ML estimates for possibly hypothetical materials.

Calculations on Hg2Mo3WO9 (space group P-42m) with ML-HSE06 yield an estimated bandgap energy of 0.04 eV.
Calculations on Ra₂AlVZn₂O₈ (space group P2₁) with ML-DD-r2SCANH with spin-orbit coupling yield an estimated bandgap energy of 6.11 eV.